Values estimated by a neural network for possibly hypothetical materials:

compound & symmetry & functional & result \\
\hline
K5La4Si4O16F & I-4 & ML-r2SCAN meta-GGA & highest electromechanical coupling constant K² (thickness mode) 0.03 % \\
Ba2NaLaO6 & I4/m, no. 87 & ML-r2SCAN + spin-orbit coupling & energy separation of the spin-split valence bands 0.00 meV \\